Machine-learning estimates, not calculations

c-Si, Si at an interstitial site in the first coordination shell of the Ni_i defect by ML-HSE06 -> binding energy, neutral complex from neutral partners 0.79 eV
HfSiO4 [I41/amd], Mg_Hf-Si_i complex by surrogate HSE06 -> binding energy for E_F pinned at the conduction band's bottom -1.05 eV
zinc-blende InP [F-43m], Ga_P-Cl_i complex by estimated HSE06 (remark: shallow levels aren't counted) -> energy of the 0/-1 transition above the valence band top 0.79 eV
wurtzite GaN, interstitial Li atom and the Sn-on-Ga substitution side by side by ML-HSE06 -> binding energy with the Fermi level at the conduction band's bottom -0.13 eV
monoclinic ZrO2, nearest-neighbour pair of the Mg_Zr substitutional defect and the Zr monovacancy by estimated HSE06 (remark: shallow levels aren't counted) -> ε(-2/-4) − E_V 2.23 eV
crystalline InGaZnO4, with Ga and Zn ordered in rows, complex of Si replacing a Ga atom and a Zn vacancy by ML-predicted HSE06 -> association energy for Si_Ga(+1) + v_Zn(-2) → Si_Ga–v_Zn(-1) 0.9 eV
wurtzite AlN [P6_3mc], interstitial vanadium diffusion, q = +3 by ML-estimated DFT-r2SCAN -> migration barrier 1.95 eV
bulk hexagonal BN, N-on-B substitution paired with substitutional F on the N site at nearest-neighbour distance by ML-HSE06 (remark: shallow levels aren't counted) -> +1/0 level relative to the VBM 3.07 eV
α-quartz SiO2, Cu_i interstitial beside a vacant Si site by estimated HSE06 -> binding energy at E_F = mid-gap 4.48 eV
HfO2, Se_int(-2), monoclinic by surrogate r2SCAN -> diffusion barrier 1.89 eV
diamond, Be interstitial adjacent to a single Sn atom replacing C by ML-predicted HSE06 (remark: shallow levels aren't counted) -> E(+1/0) − E_VBM 3.21 eV
SiC [F-43m], Co migration by the interstitial mechanism, 3C, charge +2 by ML-estimated r2SCAN -> activation energy for migration 2.44 eV
GeO2 [P42/mnm], In_Ge with a neighbouring V_Ge in the -5 charge state, rutile by ML-predicted HSE06 -> hopping barrier for long-range diffusion 2.51 eV
alpha-CaF2, W in place of one Ca atom next to an extra, interstitial F atom by ML-HSE06 -> pair binding energy at total charge -1 0.29 eV
Y2O3 [Ia-3], +1 state of the interstitial Ni atom, bixbyite by surrogate HSE06 -> diffusion barrier 0.86 eV
wurtzite ZnO, nearest-neighbor pair of potassium in place of one zinc atom and substitutional beryllium on the zinc sublattice by surrogate HSE06 (remark: shallow levels aren't counted) -> transition level above valence band (+1/0) 0.02 eV
bulk 2H-MoS2, one Li atom in place of a host Mo atom and In at a site normally held by Mo on neighbouring sites by ML-predicted HSE06 (remark: shallow levels aren't counted) -> ε(-1/-2) − E_V 0.45 eV
rutile SnO2, vacancy-assisted Fe on Sn sites (with V_Sn) in the -5 charge state by estimated r2SCAN -> migration energy 2.13 eV
corundum (Al2O3), Sn replacing an Al atom next to a Cu interstitial by surrogate HSE06 -> charge-conserving binding energy for Sn_Al(-1) + Cu_i(-1) → Sn_Al–Cu_i(-2) 0.82 eV
hexagonal La2O3, Zn at a La site next to an O vacancy by ML-HSE06 -> binding energy of the -1 complex 0.61 eV
orthorhombic YF3, +1 state of Cu atom at an interstitial site by ML-r2SCAN -> rate-limiting migration barrier 1.07 eV
sinoite (Si2N2O), Cu on Si's site next to interstitial H by surrogate HSE06 -> binding energy (positive if they attract) (Cu_Si(-3) + H_i(+1) → Cu_Si–H_i(-2)) 3.77 eV
zinc-blende GaAs, C atom occupying a Ga site paired with a Cu interstitial by surrogate HSE06 -> binding energy of the neutral pair 1.41 eV
bixbyite In2O3, Mo at an In site paired with an extra, interstitial Li atom by estimated HSE06 -> binding energy (positive if they attract) (Fermi level at mid-gap) -0.96 eV
diamond-cubic Ge, Te-on-Ge substitution as a nearest neighbour of one Zn atom in place of a host Ge atom by ML-HSE06 -> neutral complex dissociation energy 2.95 eV
B1 MgO, nearest-neighbor pair of a P_O substitution and Al at a Mg site by ML-predicted HSE06 (remark: shallow levels aren't counted) -> energy of the +2/+1 transition above the valence band top 1.74 eV
NiSi2 [Fm-3m], vacancy-mediated H_Si (V_Si partner), fluorite-type by estimated r2SCAN -> activation energy for migration 1.46 eV
TaC [Fm-3m], Zn_Ta–V_Ta complex, rock-salt by ML-predicted r2SCAN -> diffusion barrier 4.35 eV
Ga2O3 [C2/m], migration of interstitial selenium, β-phase, charge +6 by ML-r2SCAN -> migration energy 2.16 eV
CdTe [F-43m], O_Te with a neighbouring V_Te [+4], zinc-blende by surrogate HSE06 -> migration barrier 1.13 eV
zinc-blende GaSb, Cd_Ga-Sr_Ga pair by surrogate HSE06 -> binding energy (positive if they attract) (Fermi level at the conduction band's bottom) -0.27 eV
zircon, ZrSiO4, Ta occupying one Si site with one F atom in an interstitial position as its nearest neighbour by ML-estimated HSE06 (remark: shallow levels aren't counted) -> ε(-1/-2) − E_V 5.91 eV